None of the values below was calculated or measured; each is a machine-learned estimate of what the named method would yield. Some random noise has been added.

Using ML-r²SCAN, we find that the interface segregation energy (referenced to the dopant inside the semiconductor, negative if the best interface site attracts it) for an extra B atom between lattice sites at the interface that Si(001) forms with TaMoN (relaxed from COD 1525430) (remark: an idealized interface) is -3.78 eV.
[ML-r²SCAN] The segregation energy (dopant energy at the best interface site minus that inside the semiconductor) for an extra Zr atom between lattice sites at the interface that SiGe(110) forms with Lu (remark: an idealized interface) is -2.3 eV.
Within the ML-r²SCAN approximation, the dopant segregation energy (best interface site relative to the semiconductor interior, negative if the interface is preferred) for the Ni_i defect at the interface of Nb$_3$Rh on SiGe(110) (remark: an idealized interface) takes the value -2.7 eV.
In this work, the solute segregation energy (energy with the dopant at its preferred interface site less that with it in the semiconductor) for As on a host lattice site at the plane of contact between NiGa and Si(001) (remark: an idealized interface) at the ML-r²SCAN level is about -0.43 eV.
System: the N_Si substitutional defect placed at the a-TaYO$_4$-on-Si(001) interface (remark: an idealized interface; a learned potential made the glass); functional: ML-r²SCAN; minimum segregation energy (interface minus semiconductor interior, at the most favourable site): -1.17 eV.
Our ML-r²SCAN estimate of the energy of segregation (dopant at the optimal interface site minus dopant in the semiconductor) for substitutional Al on the Si site at the interface of VIr on Si(001) (remark: an idealized interface) is -2.0 eV.
The ML-r²SCAN result for the interfacial segregation energy (energy at the preferred interface site, taking the semiconductor interior as zero) of the Li_i defect at the interface of Mo on Si(111) (remark: an idealized interface) is -0.4 eV.
Based on ML-r²SCAN, the segregation energy (negative when the best interface site is more stable than a site inside the semiconductor) for Na at an interstitial site at the boundary between SiGe(001) and a film of V$_5$Si$_3$ (relaxed from COD 1539602) (remark: an idealized interface) is estimated at about -1.75 eV.
The segregation energy per dopant atom that ML-r²SCAN assigns to an interface between TiGe$_2$ and Si(111) containing an interstitial Ru atom (remark: an idealized interface) is about -1.8 eV.
Evaluating the segregation energy for substitutional C sitting between the Os film and the SiGe(001) surface (remark: an idealized interface) with ML-r²SCAN gives -0.81 eV.
For a single Mn interstitial at the buried interface of Gd-covered SiGe(001) (remark: an idealized interface), ML-r²SCAN gives the segregation energy (negative when the best interface site is more stable than a site inside the semiconductor) as about -3.3 eV.
